Estimated by a model fitted to DFT

{"compound": "3C-SiC", "space_group": "F4̄3m, No. 216", "system": "pair made of Al on the C site and P on the C site (Al(C)–P(C))", "method": "surrogate HSE06", "pair binding energy ((Al(C)–P(C))× formed from Al(C)′ + P(C)•, positive means attraction) [eV]": 0.34}
{"compound": "wurtzite AlN", "system": "pair made of Se on the N site and Te on the N site (Se(N)–Te(N))", "method": "ML-HSE06", "pair binding energy ((Se(N)–Te(N))× formed from Se(N)× + Te(N)×, positive means attraction) [eV]": 0.62}
{"compound": "wurtzite GaN", "space_group": "P63mc", "system": "Si on N's site next to interstitial C", "method": "ML-HSE06", "remark": "shallow levels aren't counted", "(2+/1+) defect level above the top of the valence band [eV]": 0.65}
{"compound": "monoclinic ZrO2", "space_group": "P21/c", "system": "Be on Zr's site next to F on O's site", "method": "ML-estimated HSE06", "remark": "shallow levels aren't counted", "(2+/1+) defect level below the bottom of the conduction band [eV]": 4.67}
{"compound": "monoclinic HfO2", "space_group": "P21/c", "system": "Na on Hf's site next to Sc on Hf's site", "method": "ML-predicted HSE06", "remark": "shallow levels aren't counted", "(1−/2−) defect level above the top of the valence band [eV]": 1.25}
{"compound": "ZB GaAs", "system": "pair made of a Ga-on-As antisite defect and Ni on the Ga site (Ga(As)–Ni(Ga))", "method": "estimated HSE06", "remark": "shallow levels aren't counted", "(0/1−) defect level above the top of the valence band [eV]": 0.5}
{"compound": "diamond cubic Si", "space_group": "Fd3̄m, No. 227", "system": "pair made of Cr at a substitutional site and Sb at a substitutional site (Cr(Si)–Sb(Si))", "method": "ML-HSE06", "pair binding energy (neutral pair from neutral constituents, positive means attraction) [eV]": 0.37}
{"compound": "zinc-blende CdTe", "space_group": "F-43m", "system": "I on Te's site next to interstitial vanadium (V, which isn't a vacancy)", "method": "estimated HSE06", "pair binding energy ((I(Te)–vanadiumᵢ)× formed from I(Te)• + vanadiumᵢ× + e⁻, positive means attraction) [eV]": 0.33}
{"compound": "θ-Al₂O₃", "space_group": "C2/m, No. 12", "system": "Fe diffusing interstitially, charge state +2", "method": "surrogate HSE06", "migration barrier [eV]": 0.56}
{"compound": "cubic diamond (C)", "system": "pair made of Bi at a substitutional site and an interstitial Li atom (Bi(C)–Liᵢ)", "method": "ML-estimated HSE06", "remark": "shallow levels aren't counted", "(1+/0) defect level above the top of the valence band [eV]": 2.37}
{"compound": "BeO", "space_group": "P63mc", "system": "W migration by the vacancy mechanism, wurtzite, on Be's site, paired with a vacancy of Be, charge 0", "method": "surrogate r²SCAN", "migration barrier [eV]": 2.65}